Compound  Space group  Functional  Result
Bi24V2O41  C2  ML-HSE06  optical permittivity ε_opt 5.20
Sc2Mg2IrIn6  P4/mmm  ML-r2SCAN  estimated band-gap energy 0.00 eV